Estimates, from a fitted model

For each compound: ML-estimated thermal conductivity [W/(cm K)]; ML-estimated bulk modulus [gigapascals]
PbInBaS3F: 0.0077 42.1
AgCs0.98Rb0.02I2: 0.0025 13.7
Zr0.5Ti0.5CoSb: 0.12 131
Ca3TbBi3: 0.013 42.0
Sc0.15Al0.85N: 0.077 184
Al5Nd3O12: 0.08 177
MgW0.96Mo0.04O4: 0.040 153
KLuSe2: 0.030 42.0
BeAl1.99Cr0.01O4: 0.31 246
ZnEu2As2: 0.013 52
Gd3BiS6: 0.008 68
LiCaInO3: 0.039 111
FeNiO1.5S0.5: 0.062 122
AgLiTe: 0.009 40.3
EuZn9Sn3Ge2: 0.12 65
SiRh2O5: 0.09 174